# Neural-network predictions for materials that may not exist (not simulated directly)

According to ML-r2SCAN on a learned potential's paths, Fe vacancy hopping in Fe5Ge3 in I4/mcm, #140 (path: the easiest) has a diffusion barrier of 1.01 eV.

According to ML-r2SCAN+U+rVV10, BeLi2Cl4 in P-3m1, #164 has an average electron effective mass of 0.48 m_0.

At the ML-r²SCAN level, a neutral O vacancy defect (VO) in Sr2SnO4 (strontium orthostannate) in P4_122, #91 (O-rich) shows a formation energy E_f of 4.70 eV.

According to ML-r²SCAN, Hf2SiO6 in Amm2 has an effective mass of holes of 2.16 m_0.